Calculated results with some random noise added

HfZrO4 (space group Pc), Al on Zr's site next to La on Hf's site, an ordered alloy | approximate HSE06 (remark: the host may rearrange around Al_Zr–La_Hf(0)) | binding energy (positive if they attract) (Al_Zr(0) + La_Hf(0) → Al_Zr–La_Hf(0)) 1.9 eV
monoclinic gallia, C_O–Zr_Ga center | approximate HSE06 | binding energy (positive if they attract) (between neutral defects) 0.65 eV